These calculated values have been blurred a little, so none is exact

The complex formed by substitutional N and interstitial H in diamond cubic Si [Fd-3m, No. 227] was studied in approximate HSE06, where its E_bind (> 0 is attractive) for N_Si[-1] + H_i[+1] → (N_Si-H_i)[0] equals 2.17 eV.
The complex formed by a Lu atom occupying a Hf lattice site and a Zr atom occupying a Hf lattice site in monoclinic HfO2 [P2_1/c, No. 14] was studied in approximate HSE06, where its E_bind (> 0 is attractive) for Lu_Hf[-1] + Zr_Hf[0] → (Lu_Hf-Zr_Hf)[-1] equals -0.05 eV.